- amorphous Si66Ge18Na16 oxide: ML-r2SCAN+rVV10 (remark: a learned potential made the glass) density 2.62 g/cm³
- amorphous Ti36Al32Hf32 oxide: ML-r2SCAN+rVV10 (remark: a learned potential made the glass) density 5.77 g/cm³